README: all listed values are machine-learned estimates of what the stated method would give and should not be cited as calculations or measurements. Some random noise has been added.

As for the interface between ruthenium(0001) and magnesium oxide (110) containing 1.2e15 F atoms per square centimetre (remark: this method failed a lab check: a work of adhesion's change between two substrates), the work of separation with surrogate r²SCAN+rVV10 comes out at about 1.66 J/m².
We report the surrogate DFT-HSE06 binding energy for neutral pair from neutral constituents (positive means attraction) for a complex of a tungsten-on-germanium substitution and an indium-on-germanium substitution in zinc-blende Si0.5Ge0.5 (compositionally ordered alloy) as about 0.64 eV.
Entry for the copper(001)/V-terminated vanadium aluminum carbide (0001) interface after the addition of F impurities at 9.9e14 cm⁻² (remark: not checked against measurements): surrogate DFT-r2SCAN separation energy per unit area (after relaxation, impurity kept on the side that minimizes the energy) = 0.4 J/m².
For the interstitial trapping energy (energy before capture minus energy after, neutral charge states throughout) of an extra O atom between lattice sites attached to a monovacancy with one Sb substituted in its first shell in diamond cubic Si (Fd-3m), surrogate DFT-HSE06 yields 2.4 eV.
We report the surrogate DFT-HSE06 complex binding energy (neutral pair from neutral constituents, positive if bound) for the chlorine-copper pair (Cl_Si–Cu_i) in diamond cubic Si as 1.4 eV.
If you need the relaxed separation work for an interface holding 7.2e14 atoms/cm² of Cl between tin(100) and Ti-terminated Ti2GaC(0001) (remark: this method has passed no lab check, and failed one on pairs that react), surrogate r²SCAN+rVV10 gives 0.6 J/m².
For reference, the surrogate DFT-r2SCAN relaxed work of separation for the interface between platinum(111) and polar orthorhombic hafnia-structured zirconia(210) containing 1.7 atoms of C per square nanometre (remark: not checked against measurements) is about 0.9 J/m².
For a system consisting of Mo at an interstitial site at the buried interface of Hf3Ge2-covered silicon(001) (remark: an idealized interface), the surrogate DFT-r2SCAN bulk-to-interface segregation energy is -2.6 eV.
Q: What is the surrogate DFT-r2SCAN work of separation (relaxed separated slabs minus the joined interface, per unit area, with the impurity on its preferred side) for the titanium nitride (001)/aluminum fluoride (01-12) interface with C at 0.60 monolayer coverage (remark: not checked against measurements)? A: about 0.2 J/m².
Within the surrogate DFT-r2SCAN approximation, the interfacial segregation energy for substitutional Sb on the Si site sitting between the a-Al0.9Mg0.1O1.45 film and the SiGe(001) surface (remark: an idealized interface; a learned potential made the glass) takes the value -0.3 eV.
